Estimated by a model fitted to DFT

We ran surrogate r2SCAN+rVV10 on cubic CdS (100)/rhombohedral KErS2 (10-14) and found that its work of separation is 0.77 J/m². We ran surrogate r2SCAN+rVV10 on cubic CsBr (110)/NaCl-type LuN (100) and found that its work of separation is 0.36 J/m². We ran surrogate r2SCAN+rVV10 on P63/mmc Zr(0001) on P42/mnm MoO2(100) and found that its work of separation is 3.97 J/m². We ran surrogate r2SCAN+rVV10 on α-W (111)/tetragonal SrWO4 (001) (remark: this method failed a lab check: work of separation) and found that its work of separation is 1.8 J/m². When α-Al (110)/tetragonal Ca4As2O (001) is calculated with surrogate r2SCAN+rVV10 (remark: this method failed a lab check: work of separation), the work of separation is 0.91 J/m². We ran surrogate r2SCAN+rVV10 on cubic Yb (100)/C15 MgCu2 (100) and found that its work of separation is 2.09 J/m². We ran surrogate r2SCAN+rVV10 on fcc Co (110)/bcc Li (111) and found that its work of separation is 2.48 J/m². We ran surrogate r2SCAN+rVV10 on cubic MgAg (100)/cubic Laves phase HfMo2 (100) and found that its work of separation is 3.1 J/m². We ran surrogate r2SCAN+rVV10 on Pm-3n V3Ge(100) on I4/mcm W5Si3(100) and found that its work of separation is 3.54 J/m². When tetragonal Ti4O5 (001)/cubic HfW2 (111) is calculated with surrogate r2SCAN+rVV10, the work of separation is 3.47 J/m². We ran surrogate r2SCAN+rVV10 on face-centered cubic Ni (100)/tetragonal YSi2 (001) and found that its work of separation is 4.16 J/m². We ran surrogate r2SCAN+rVV10 on cubic CsPbCl3 (110)/rhombohedral Al2O3 (01-12) and found that its work of separation is 0.63 J/m².